Estimated by a model fitted to DFT

{"formula": "ZrSi (010) (Cmcm) grown on SiO2 (100) (I-42d)", "xc": "ML-predicted r2SCAN+rVV10", "remark": "this method failed a lab check: work of separation", "work of separation per unit area [J m-2]": 1.62}
{"formula": "Fe (110) (Im-3m) grown on YPt3 (110) (Pm-3m)", "xc": "ML-predicted r2SCAN+rVV10", "work of separation per unit area [J m-2]": 4.49}
{"formula": "Ba2SnO4 (001) (I4/mmm) grown on Sb2Se3 (101) (Pnma)", "xc": "ML-predicted r2SCAN+rVV10", "work of separation per unit area [J m-2]": 0.26}
{"formula": "P41212 Ti5Si4(001) on Fm-3m GeTe(100)", "xc": "ML-predicted r2SCAN+rVV10", "remark": "this method failed a lab check: work of separation", "work of separation per unit area [J m-2]": 2.19}
{"formula": "Ti (0001) (P63/mmc) grown on Ti3B4 (001) (Immm)", "xc": "ML-predicted r2SCAN+rVV10", "work of separation per unit area [J m-2]": 3.84}
{"formula": "Fm-3m Fe3Al(100) on Im-3m Ta(110)", "xc": "ML-predicted r2SCAN+rVV10", "work of separation per unit area [J m-2]": 4.33}
{"formula": "Ni3S2 (10-11) (R32) grown on SrNb4O6 (001) (P4/mmm)", "xc": "ML-predicted r2SCAN+rVV10", "work of separation per unit area [J m-2]": 1.69}
{"formula": "ScGe (001) (Cmcm) grown on Th (100) (Fm-3m)", "xc": "ML-predicted r2SCAN+rVV10", "work of separation per unit area [J m-2]": 2.04}
{"formula": "Cmcm Pd3Te2(010) on P4/nmm LaSF(001)", "xc": "ML-predicted r2SCAN+rVV10", "remark": "this method failed a lab check: work of separation", "work of separation per unit area [J m-2]": 1.06}
{"formula": "P-31c Ti6O(0001) on P63mc CdSe(0001)B", "xc": "ML-predicted r2SCAN+rVV10", "remark": "this method failed a lab check: work of separation", "work of separation per unit area [J m-2]": 2.92}
{"formula": "TaIr3 (111) (Pm-3m) grown on Bi2Te2Se (0001) (R-3m)", "xc": "ML-predicted r2SCAN+rVV10", "remark": "this method failed a lab check: work of separation", "work of separation per unit area [J m-2]": 1.56}
{"formula": "Pm-3m VRh3(100) on I4/mmm Pt2Si(112)", "xc": "ML-predicted r2SCAN+rVV10", "work of separation per unit area [J m-2]": 4.27}
{"formula": "Cu (111) (Fm-3m) grown on BeS (111)B (F-43m)", "xc": "ML-predicted r2SCAN+rVV10", "remark": "this method failed a lab check: work of separation", "work of separation per unit area [J m-2]": 1.19}
{"formula": "Pnma PbCl2(100) on P42/mnm ZnF2(100)", "xc": "ML-predicted r2SCAN+rVV10", "work of separation per unit area [J m-2]": 0.65}
{"formula": "Pm-3m LaPd3(100) on C2/m HgCdO2(100)", "xc": "ML-predicted r2SCAN+rVV10", "remark": "this method failed a lab check: work of separation", "work of separation per unit area [J m-2]": 2.67}
{"formula": "P-3m1 CaCd2P2(0001) on R3m Sb2TeSe2(0001)", "xc": "ML-predicted r2SCAN+rVV10", "work of separation per unit area [J m-2]": 0.56}
{"formula": "Pnma PtSi(101) on Fm-3m Pt(100)", "xc": "ML-predicted r2SCAN+rVV10", "work of separation per unit area [J m-2]": 3.92}
{"formula": "LaGaO3 (100) (Pnma) grown on AlInP2 (100) (P-4m2) [zincblende (110)]", "xc": "ML-predicted r2SCAN+rVV10", "work of separation per unit area [J m-2]": 2.04}
{"formula": "BaSnF6 (01-12) (R-3) grown on SiO2 (001) (P41212)", "xc": "ML-predicted r2SCAN+rVV10", "work of separation per unit area [J m-2]": 1.94}
{"formula": "Cu3Au (110) (Pm-3m) grown on MoSi2 (101) (I4/mmm)", "xc": "ML-predicted r2SCAN+rVV10", "work of separation per unit area [J m-2]": 3.08}
{"formula": "Al2O3 (01-12) (R-3c) grown on Be2C (111) (Fm-3m)", "xc": "ML-predicted r2SCAN+rVV10", "work of separation per unit area [J m-2]": 1.64}
{"formula": "LaGaO3 (100) (Pnma) grown on Sb2S3 (100) (Pnma)", "xc": "ML-predicted r2SCAN+rVV10", "work of separation per unit area [J m-2]": 0.45}
{"formula": "Pm-3m LaSn3(110) on Pm-3m SrHg(111)", "xc": "ML-predicted r2SCAN+rVV10", "work of separation per unit area [J m-2]": 1.5}
{"formula": "P63/mmc Zn(0001) on Pm-3m KMgH3(110)", "xc": "ML-predicted r2SCAN+rVV10", "remark": "this method failed a lab check: work of separation", "work of separation per unit area [J m-2]": 0.67}